## Y4N2O2S [C2/m]
ML-r²SCAN results
IR intensity of the most intense mode: 2729 km/mol

## SrCa2P2 [P-3m1]
ML-r²SCAN+rVV10 and r²SCAN results
IR intensity of the most intense mode: 1281 km/mol

## Pb2ZrO4 [P42/mbc]
ML-r²SCAN results
IR intensity of the most intense mode: 2151 km/mol

## Mg3ZnO4 [Pmmm]
ML-r²SCAN results
IR intensity of the most intense mode: 1418 km/mol

## Ba(HfH3)2(BH4)2 [Pnc2]
ML-r²SCAN+rVV10 and r²SCAN results
IR intensity of the most intense mode: 1381 km/mol

## K2LiFeF6 [Fm-3m]
ML-r²SCAN+U and HSE06 results
IR intensity of the most intense mode: 1143 km/mol

## NaV9Ag2O24 [C2/m]
ML-r²SCAN results
IR intensity of the most intense mode: 10749 km/mol

## K4PbCl6 [R-3c]
ML-r²SCAN+rVV10 and r²SCAN results
IR intensity of the most intense mode: 414 km/mol

## FrMoOF5 [Pbcm]
ML-r²SCAN results
IR intensity of the most intense mode: 529 km/mol

## HgMg2SeTe2 [Cmc21]
ML-r²SCAN+rVV10 and r²SCAN results
IR intensity of the most intense mode: 259 km/mol

## BaTi(AsO4)2 [C2/m]
ML-r²SCAN results
IR intensity of the most intense mode: 2837 km/mol

## CsBiSe3 [P-1]
ML-r²SCAN+rVV10 and r²SCAN results
IR intensity of the most intense mode: 170 km/mol

## La3FeBiSe7 [P63]
ML-r²SCAN and HSE06 results
IR intensity of the most intense mode: 921 km/mol

## Mg2In2Se5 [P-3m1]
ML-r²SCAN+rVV10 and r²SCAN results
IR intensity of the most intense mode: 997 km/mol

## zirconium molybdate [I41/amd]
ML-r²SCAN results
IR intensity of the most intense mode: 6310 km/mol

## Ni3Se4O10Br2 [C2/m]
ML-r²SCAN+U and HSE06 results
IR intensity of the most intense mode: 2385 km/mol

## RbLaS2 [Cmcm]
ML-r²SCAN+rVV10 and r²SCAN results
IR intensity of the most intense mode: 718 km/mol

## Sr3GeO5 [R3m]
ML-r²SCAN results
IR intensity of the most intense mode: 910 km/mol

## RbGaSe2 [C2/c]
ML-r²SCAN+rVV10 and r²SCAN results
IR intensity of the most intense mode: 165 km/mol

## NiAl2O5 [P-1]
ML-r²SCAN+U and HSE06 results
IR intensity of the most intense mode: 1107 km/mol

## VCu2AgSe4 [P-1]
ML-r²SCAN results
IR intensity of the most intense mode: 118 km/mol

## Nd(TeO3)Cl [Pnma]
ML-r²SCAN results
IR intensity of the most intense mode: 968 km/mol

## La3FeCS7 [P63]
ML-r²SCAN and HSE06 results
IR intensity of the most intense mode: 1574 km/mol

## Sr2MgNb2Si2O12 [R-3]
ML-r²SCAN results
IR intensity of the most intense mode: 5004 km/mol